PdTe2/ML ZrS3 junction by ML-r2SCAN+rVV10 → unrelaxed work of separation W_sep 0.29 J/m²
Ra2BaWO6 in Fm-3m by ML-r2SCAN → average linear thermal expansivity at T = 300 K 10.3 ppm/°C
Zr10Ga3Sb3(11-21) slab in P-62m by ML-r2SCAN → surface energy σ 1.61 J/m²
Al2SnSe in Pna21, temperature: 300 by ML-r2SCAN → average LTC at 300 K excluding isotope scattering, from r2SCAN Boltzmann transport calculations 9.8 W/m·K